Calculated results with some random noise added

crystal	system	theory	remark	result
ferroelectric orthorhombic HfO2	Si(Hf)-O(i) associate	approximate HSE	some electrons of Si_Hf–O_i(-4) may be the host's own	ε(-2/-4) − Ev 5.42 eV
4H-SiC	As(Si)-C(i) associate	approximate HSE	-	pairing energy (Fermi level in the middle of the gap, energy released on pairing) 0.25 eV